Machine-learning estimates, not calculations

* bixbyite In$_2$O$_3$, nitrogen–lithium complex ($\mathrm{N_{O}}$–$\mathrm{Li_{i}}$): ML-predicted DFT-HSE06 association energy (energy cost of separating the pair) for ($\mathrm{N_{O}}$–$\mathrm{Li_{i}}$)$^{•••••}$ formed from $\mathrm{N_{O}}^{••••}$ + $\mathrm{Li_{i}}^{•}$ -1.36 eV